Predictions of a model fitted to DFT for possibly hypothetical materials (not simulated directly):

Calculations on the single-layer MoSe<sub>2</sub>/RuO<sub>2</sub>(110) interface with ML-r2SCAN+rVV10 with HSE06 band edges (remark: this method failed a lab check) yield an electron barrier height of 1.40 eV.

With ML-r2SCAN+rVV10 with HSE06 band edges, we obtain for monolayer Bi2Se3 on Co(0001) (remark: this method failed a lab check) an electron barrier height of -0.80 eV.

With ML-r2SCAN+rVV10 with HSE06 band edges, we obtain for the single-layer BiOCl/RhTe<sub>2</sub> interface (remark: this method failed a lab check) an electron barrier height of 0.44 eV.

Calculations on the single-layer Bi<sub>2</sub>Te<sub>3</sub>/TiS<sub>2</sub> interface with ML-r2SCAN+rVV10 with HSE06 band edges (remark: this method failed a lab check) yield an electron barrier height of 0.45 eV.

Calculations on the single-layer SnO/RhTe<sub>2</sub> interface with ML-r2SCAN+rVV10 with HSE06 band edges (remark: this method failed a lab check) yield an electron barrier height of 2.22 eV.

Calculations on the single-layer WSSe (S side down)/Y(10-10) interface with ML-r2SCAN+rVV10 with HSE06 band edges (remark: this method failed a lab check) yield an electron barrier height of 0.76 eV.

Calculations on the single-layer InSe/Re(10-10) interface with ML-r2SCAN+rVV10 with HSE06 band edges (remark: this method failed a lab check) yield an electron barrier height of 1.05 eV.

With ML-r2SCAN+rVV10 with HSE06 band edges, we obtain for monolayer MoS2 on PtTe (remark: this method failed a lab check) an electron barrier height of 0.74 eV.